Values estimated by a neural network for possibly hypothetical materials

We ran ML-r²SCAN on Ca2TmNbO6 [Imm2] (at a temperature of 300 K) and found that its percentage of κ_lat carried by phonon coherences is 23.9.

We ran ML-r²SCAN on RaZr4Zn4Ni3O16 [P-1] (at a temperature of 300 K) and found that its percentage of κ_lat carried by phonon coherences is 17.1.